tetragonal CdScI4 in I41cd, tetragonal; ML-r2SCAN meta-GGA; cohesive energy: 2.73 eV/atom
rhombohedral Ca10La3Mg2Al8Sn5 in R3m, rhombohedral; ML-r2SCAN meta-GGA; cohesive energy: 3.43 eV/atom
BaNi3O4 in R-3m; ML-r2SCAN meta-GGA; cohesive energy: 4.90 eV/atom
LaF3 in R-3m; ML-r2SCAN+rVV10; cohesive energy: 6.19 eV/atom
tetragonal CoRe3Ge7Ir21 in P4mm, tetragonal; ML-r2SCAN meta-GGA; cohesive energy: 6.55 eV/atom
Ba3AuUPt6 in R-3c; ML-r2SCAN+rVV10; cohesive energy: 5.66 eV/atom
GdCu9O20 in Im-3m; ML-r2SCAN+rVV10; cohesive energy: 4.03 eV/atom
hexagonal FeRhGa in P-62m, hexagonal; ML-r2SCAN meta-GGA; cohesive energy: 4.65 eV/atom
cubic Mg2ZnZrO6 in P-43m, cubic; ML-r2SCAN meta-GGA; cohesive energy: 5.12 eV/atom
monoclinic ZnTeSe4 in P2/m, monoclinic; ML-r2SCAN+rVV10; cohesive energy: 2.62 eV/atom
YMg8Ti7F48 in R-3; ML-r2SCAN meta-GGA; cohesive energy: 5.15 eV/atom
trigonal K2ThAs2 in P-3m1, trigonal; ML-r2SCAN meta-GGA; cohesive energy: 3.65 eV/atom
triclinic Ce4ZnSi21Pd in P1, triclinic; ML-r2SCAN meta-GGA; cohesive energy: 4.67 eV/atom
monoclinic CsBePO4 in P21/c, monoclinic; ML-r2SCAN meta-GGA; cohesive energy: 5.47 eV/atom
tetragonal CaVRuP2 in I-4m2, tetragonal; ML-r2SCAN meta-GGA; cohesive energy: 4.91 eV/atom
orthorhombic Y3N2 in Pnma, orthorhombic; ML-r2SCAN meta-GGA; cohesive energy: 5.95 eV/atom
orthorhombic Ga3CaS2 in Immm, orthorhombic; ML-r2SCAN+rVV10; cohesive energy: 3.82 eV/atom
orthorhombic Ta3Be2 in Pnnm, orthorhombic; ML-r2SCAN meta-GGA; cohesive energy: 6.49 eV/atom
trigonal Sr2Zn3Pd6Ru in P3m1, trigonal; ML-r2SCAN meta-GGA; cohesive energy: 3.67 eV/atom
tetragonal RaSr3Br8 in I4/mmm, tetragonal; ML-r2SCAN+rVV10; cohesive energy: 4.04 eV/atom
tetragonal Th3Co2Cu2F4 in P-4m2, tetragonal; ML-r2SCAN meta-GGA; cohesive energy: 5.67 eV/atom
Sb4Au11MoTe16 in Pmm2; ML-r2SCAN+rVV10; cohesive energy: 3.12 eV/atom
orthorhombic Y4SiBMo6Pt6 in P2221, orthorhombic; ML-r2SCAN meta-GGA; cohesive energy: 6.04 eV/atom
LaCe2H6 in Immm; ML-r2SCAN meta-GGA; cohesive energy: 3.55 eV/atom
TaNi2MoSe2S2 in Cmcm; ML-r2SCAN+rVV10; cohesive energy: 5.17 eV/atom
InZr3N5 in P-1; ML-r2SCAN+rVV10; cohesive energy: 6.41 eV/atom
trigonal Gd2RuO6 in P-3m1, trigonal; ML-r2SCAN meta-GGA; cohesive energy: 5.93 eV/atom
monoclinic Cs15K5Zn3Bi in C2/m, monoclinic; ML-r2SCAN+rVV10; cohesive energy: 1.67 eV/atom
Sc3MgZn2 in Cmmm; ML-r2SCAN meta-GGA; cohesive energy: 3.04 eV/atom
triclinic ordered Zr0.125Ti0.875O2 in P1, triclinic; ML-r2SCAN meta-GGA; cohesive energy: 6.87 eV/atom
rhombohedral Ti3Co4In in R-3m, rhombohedral; ML-r2SCAN meta-GGA; cohesive energy: 4.79 eV/atom
hexagonal RhPd3In4 in P-6m2, hexagonal; ML-r2SCAN meta-GGA; cohesive energy: 3.96 eV/atom